- Ba12Zn3CuGe8 (space group Pnma): ML-DFT-r2SCAN formation energy -0.59 eV per atom
- Bi2Te2S (space group I4/mmm), neutral S vacancy, S-rich: ML-r2SCAN+rVV10 formation energy 1.70 eV
- NiMg2Ga2(112) surface (space group I4/mmm): ML-DFT-r2SCAN surface energy 0.86 J/m²
- bilayer (IO)2SO4: ML-r2SCAN+rVV10 (remark: this method failed a lab check) work of separation 0.266 J/m²
- Pa3B2N3 (space group P2/m), (110) surface: ML-DFT-PBEsol work function 2.70 eV
- amorphous silicon hafnium oxynitride (Hf/(Si+Hf) = 0.4, N/(N+O) = 0.46): ML-r2SCAN+rVV10 (remark: a learned potential made the glass) density 5.73 g/cm³
- film of crystalline NbWC2 on a-Al2O3, interfacial oxygen 2 nm⁻²: ML-DFT-r2SCAN (remark: a learned potential made the glass) unrelaxed work of separation 2.35 J/m²
- Mn2NbO6 (space group P4_2nm), at 300 K: ML-r2SCAN+U isotopically pure lattice thermal conductivity 9.2 W/(m K)
- interface of K0.5Na0.5TaO3 with AgNbO3 on a (001) SrTiO3 substrate: an ML model of a dielectric-dependent hybrid+SOC (remark: this method failed a lab check) electron barrier from the first layer into the second -0.77 eV
- K3LiHf2S6 (space group C2/m), (101) surface, from the bulk band edges: ML-DFT-HSE06 ionization energy 5.28 eV
- amorphous Al68Ba16Sn11Sr5 oxide: ML-r2SCAN with HSE06's shift (remark: a learned potential made the glass; this method failed a lab check) estimated Tauc gap 4.53 eV
- LaCoNiSi2 (space group I-4m2): ML-DFT-r2SCAN bulk modulus 115 GPa